Machine-learning estimates for known or invented materials (not simulated directly)

Q: What does ML-r2SCAN+rVV10 give for glassy hafnium aluminum lanthanum oxynitride (Hf0.76Al0.13La0.11O0.752N0.752) (remark: a learned potential made the glass)?
A: The E-modulus is 149 GPa.

Q: What does ML-r2SCAN+rVV10 give for amorphous Sn11Se89 (remark: a learned potential made the glass)?
A: The E-modulus is 13.1 GPa.